Machine-learning estimates, not calculations

{"formula": "P-31m Ta2N(0001) on P-6m2 ZrTe(10-11)", "xc": "ML-estimated r2SCAN+rVV10", "work of separation [J/m²]": 3.5}
{"formula": "Fm-3m Co2FeAl(110) on P4/mmm FePt(001)", "xc": "ML-estimated r2SCAN+rVV10", "work of separation [J/m²]": 4.8}